Surrogate-model predictions

YCo₅(101̄0) [P6/mmm]/Cu₂MgSiSe₄(010) [Pmn2₁] was studied in ML-r2SCAN+rVV10 (remark: this method failed a lab check: work of separation), where its work of separation W_sep equals 1.49 J/m^2.